# Surrogate-model predictions for possibly hypothetical materials (not calculations)

With ML-r2SCAN meta-GGA, we obtain for VCsTeO<sub>6</sub> (Ima2) a predicted lowest direct bandgap of 2.18 eV.
With ML-r2SCAN meta-GGA, we obtain for Zn<sub>4</sub>FrP<sub>3</sub> (I4<sub>1</sub>md) an elastic stiffness constant C<sub>33</sub> of 75 GPa.